These calculated values have been blurred a little, so none is exact.

Checked the approximate r2SCAN with HSE06 band edges electron barrier height for LaCu2 on 4H-SiC(0001) (remark: this method failed its lab check) and got 1.5 eV.
Going by approximate r2SCAN+rVV10 with HSE06 band edges, the electron barrier height for single-layer phosphorene in contact with TiS2 (remark: this method failed a lab check: a barrier's change between two contacts, against spectra) should be about 1.36 eV.
For the electron barrier height of NiSi2 on Si(110), with segregated La (remark: this method failed its lab check), approximate r2SCAN with HSE06 band edges yields 0.0 eV.
The predicted electron barrier height for Pb on Si(001), using approximate r2SCAN with HSE06 band edges, is about 0.8 eV.
Within approximate r2SCAN with HSE06 band edges, the electron barrier height for CrB2 on 4H-SiC(0001) (remark: this method failed its lab check) comes to 0.98 eV.
The entry for PtBi on β-Ga2O3(-201) (remark: this method failed its lab check) records the approximate r2SCAN with HSE06 band edges electron barrier height as 1.24 eV.
The short answer is that the approximate r2SCAN with HSE06 band edges electron barrier height for ScSb on GaSb(110) (remark: this method failed its lab check) is about 0.49 eV.
Modelling Cmcm Fe3Al2Si4(001) on P-3m1 La2O3(0001) (remark: this method failed a lab check: a barrier's change between two metals on one substrate) with approximate r2SCAN+rVV10 with HSE06 band edges, one finds that the electron barrier height is 2.0 eV.
The value we adopt for the approximate r2SCAN+rVV10 with HSE06 band edges electron barrier height of a Ti2AlC(0001) contact to Zn3P2(101) (remark: this method failed a lab check: a barrier's change between two metals on one substrate) is 0.5 eV.
